# Estimates from a network trained on simulations (not calculations)

[ML-DFT-r2SCAN] PrZr3Zn14Bi (space group #6): Poisson ratio = 0.27
[ML-DFT-r2SCAN] Ge3WN4 (space group Pm-3m): Poisson ratio = 0.28
[ML-r²SCAN+rVV10] C12H8InN2Se6 (space group #15): Poisson ratio = 0.32
[ML-DFT-r2SCAN] ScNi2Al3 (space group #216): Poisson ratio = 0.24
[ML-DFT-r2SCAN] V4AuC2Sb (space group #187): Poisson ratio = 0.31
[ML-DFT-r2SCAN] Mg8FeNi3GeAu3 (space group #119): Poisson ratio = 0.31
[ML-DFT-r2SCAN] Rh2NbNi (space group #139): Poisson ratio = 0.31
[ML-r²SCAN+U] KMn(SO3)F (space group P-6c2): Poisson ratio = 0.32